Surrogate-model predictions

- P63/mmc NbSe2(0001) on Fm-3m Mg2Sn(111): ML-estimated r2SCAN+rVV10 (remark: this method failed a lab check: work of separation) ideal work of separation (W_sep) 0.96 J m-2
- fcc Al(111)/palmierite-type Sr₃V₂O₈(011̄2): ML-estimated r2SCAN+rVV10 (remark: this method failed a lab check: work of separation) ideal work of separation (W_sep) 0.77 J m-2
- rock-salt NaI(100)/cubic RuSi(110): ML-estimated r2SCAN+rVV10 ideal work of separation (W_sep) 0.43 J m-2
- rhombohedral Sb(011̄5)/orthorhombic CaCl₂(100): ML-estimated r2SCAN+rVV10 (remark: this method failed a lab check: work of separation) ideal work of separation (W_sep) 0.18 J m-2
- B2 VTc(111)/β-Mo₂N(001): ML-estimated r2SCAN+rVV10 ideal work of separation (W_sep) 4.21 J m-2
- rhombohedral Pt₂Te₃(0001)/trigonal MgO₂H₂(0001): ML-estimated r2SCAN+rVV10 (remark: this method failed a lab check: work of separation) ideal work of separation (W_sep) 0.24 J m-2
- tetragonal Ti₂N(110)/rhombohedral Pt₂Te₃(0001): ML-estimated r2SCAN+rVV10 ideal work of separation (W_sep) 2.49 J m-2
- tetragonal Zn₃P₂(001)/tetragonal NdOBr(001): ML-estimated r2SCAN+rVV10 ideal work of separation (W_sep) 0.38 J m-2
- P4/mmm MnPt(101) on Fdd2 PdF4(010): ML-estimated r2SCAN+rVV10 (remark: this method failed a lab check: work of separation) ideal work of separation (W_sep) 4.17 J m-2
- fcc Pt(111)/antifluorite Na₂Te(110): ML-estimated r2SCAN+rVV10 (remark: this method failed a lab check: work of separation) ideal work of separation (W_sep) 1.42 J m-2
- hexagonal Pd₂Ge(112̄1)/marcasite-type OsSb₂(010): ML-estimated r2SCAN+rVV10 (remark: this method failed a lab check: work of separation) ideal work of separation (W_sep) 1.97 J m-2
- α-V₃S(101)/monoclinic CoGe(100): ML-estimated r2SCAN+rVV10 ideal work of separation (W_sep) 3.3 J m-2